Nb2Ni3Sb3 (Pmmm) by ML-r²SCAN -> bulk modulus 122 GPa
Ag2Zn5Ga5 (C2/m) by ML-r²SCAN -> shear modulus 18.2 GPa